Estimates for ideal, clean interfaces

1. R-3m MoB2(10-14) on P-3m1 Ta2C(0001): surrogate r2SCAN+rVV10 interfacial work of separation 5.18 J/m^2
2. Mo2C(010) on top of AgI(111)B: surrogate r2SCAN+rVV10 (remark: this method failed a lab check: work of separation) interfacial work of separation 1.8 J/m^2